Surrogate-model predictions

According to ML-r2SCAN+rVV10, Pnnm RuSb2(010) on P-3m1 Ba5Nb4O15(0001) has a work of interfacial separation of 0.39 J m-2.
At the ML-r2SCAN+rVV10 level, the tetragonal W2B (001)/cubic SrHg (110) interface shows a work of interfacial separation of 2.34 J m-2.
At the ML-r2SCAN+rVV10 level, the orthorhombic KCuO2 (110)/rhombohedral B6As (01-12) interface shows a work of interfacial separation of 2.2 J m-2.
At the ML-r2SCAN+rVV10 level, the cubic SrTiO3 (110)/zinc-blende AgI (110) interface shows a work of interfacial separation of 0.38 J m-2.
At the ML-r2SCAN+rVV10 level, Ibam Na3AgO2(001) on F-43m GaP(100) shows a work of interfacial separation of 1.17 J m-2.
At the ML-r2SCAN+rVV10 level, the L21 Co2MnGe (111)/monoclinic PrNbO4 (22-1) interface (remark: this method failed a lab check: work of separation) shows a work of interfacial separation of 1.9 J m-2.
According to ML-r2SCAN+rVV10, the hexagonal Re (0001)/cubic Na2S (110) interface (remark: this method failed a lab check: work of separation) has a work of interfacial separation of 1.1 J m-2.
At the ML-r2SCAN+rVV10 level, the antifluorite Ir2P (110)/tetragonal ZrS (001) interface shows a work of interfacial separation of 1.77 J m-2.